crystal  functional  remark  predicted Tauc gap [eV]
a-Al0.87Ti0.07Ta0.06O1.59  ML-r2SCAN with HSE06's shift  a learned potential made the glass; this method failed a lab check  4.41
a-La0.57Ti0.17Ge0.13Hf0.13O1.715  ML-r2SCAN with HSE06's shift  a learned potential made the glass; this method failed a lab check  4.79
a-Sc0.62Al0.38O1.5  ML-r2SCAN with HSE06's shift  a learned potential made the glass; this method failed a lab check  5.64
amorphous Ta68Ga32 oxide  ML-r2SCAN with HSE06's shift  a learned potential made the glass; this method failed a lab check  4.82
a-Sn0.09As0.37Te0.2Se0.34  ML-r2SCAN with HSE06's shift  a learned potential made the glass; this method failed a lab check  0.92
amorphous silicon magnesium oxynitride (Mg/(Si+Mg) = 0.23, N/(N+O) = 0.17)  ML-r2SCAN with HSE06's shift  a learned potential made the glass; this method failed a lab check  5.82
amorphous Al57Si12Se23Te8  ML-r2SCAN with HSE06's shift  a learned potential made the glass; this method failed a lab check  1.71
a-Hf0.33Al0.3Ca0.23La0.14O1.55  ML-r2SCAN with HSE06's shift  a learned potential made the glass; this method failed a lab check  5.69
a-Zn0.36Te0.23Se0.41  ML-r2SCAN with HSE06's shift  a learned potential made the glass; this method failed a lab check  1.36
a-W0.34Hf0.3Nb0.18Zr0.18O2.43  ML-r2SCAN with HSE06's shift  a learned potential made the glass; this method failed a lab check  4.16
a-Sn0.58Ge0.27W0.15O2.15  ML-r2SCAN with HSE06's shift  a learned potential made the glass; this method failed a lab check  3.37
a-Si0.58Mg0.27Hf0.15O1.73  ML-r2SCAN with HSE06's shift  a learned potential made the glass; this method failed a lab check  6.28
melt-quenched amorphous (Bi2O3)0.57(Nb2O5)0.31(La2O3)0.12  ML-r2SCAN with HSE06's shift  a learned potential made the glass; this method failed a lab check  3.61
amorphous Si91Zn9 oxide  ML-r2SCAN with HSE06's shift  a learned potential made the glass; this method failed a lab check  6.22
a-Si0.97Y0.03O1.99  ML-r2SCAN with HSE06's shift  a learned potential made the glass; this method failed a lab check  7.39
amorphous aluminum hafnium oxynitride (Hf/(Al+Hf) = 0.4, N/(N+O) = 0.5)  ML-r2SCAN with HSE06's shift  a learned potential made the glass; this method failed a lab check  3.78
a-Sn0.12Ge0.37Te0.51  ML-r2SCAN with HSE06's shift  a learned potential made the glass; this method failed a lab check  0.28
amorphous Ge29Te22S20Se29  ML-r2SCAN with HSE06's shift  a learned potential made the glass; this method failed a lab check  1.18
amorphous aluminum silicon boron oxynitride (Si/(Al+Si+B) = 0.32, B/(Al+Si+B) = 0.2, N/(N+O) = 0.36)  ML-r2SCAN with HSE06's shift  a learned potential made the glass; this method failed a lab check  5.25
a-Al0.69Sr0.31O1.345  ML-r2SCAN with HSE06's shift  a learned potential made the glass; this method failed a lab check  5.25
a-Ge0.14Sb0.27Te0.16Se0.43  ML-r2SCAN with HSE06's shift  a learned potential made the glass; this method failed a lab check  1.09
a-Hf0.16Si0.17S0.67  ML-r2SCAN with HSE06's shift  a learned potential made the glass; this method failed a lab check  2.73
amorphous Al38Hf36La26 oxynitride with 76% N  ML-r2SCAN with HSE06's shift  a learned potential made the glass; this method failed a lab check  3.19
a-Ge0.36As0.23Te0.23Se0.18  ML-r2SCAN with HSE06's shift  a learned potential made the glass; this method failed a lab check  0.63
a-Ti0.4Nb0.31Pb0.18La0.11O1.92  ML-r2SCAN with HSE06's shift  a learned potential made the glass; this method failed a lab check  3.90
a-Hf0.69Zr0.14Sc0.09Y0.08O1.915  ML-r2SCAN with HSE06's shift  a learned potential made the glass; this method failed a lab check  5.37
amorphous Ge11Si13Te67Se9  ML-r2SCAN with HSE06's shift  a learned potential made the glass; this method failed a lab check  0.75
amorphous Ni90Ge10 oxide  ML-r2SCAN with HSE06's shift  a learned potential made the glass; this method failed a lab check  3.84
a-Sn0.53Bi0.24Ta0.23O1.995  ML-r2SCAN with HSE06's shift  a learned potential made the glass; this method failed a lab check  3.57
amorphous Al86Si14 oxynitride with 43% N  ML-r2SCAN with HSE06's shift  a learned potential made the glass; this method failed a lab check  4.57
amorphous Ti65Sc35 oxide  ML-r2SCAN with HSE06's shift  a learned potential made the glass; this method failed a lab check  4.18
amorphous Si32Sb8Ge11Se49  ML-r2SCAN with HSE06's shift  a learned potential made the glass; this method failed a lab check  1.46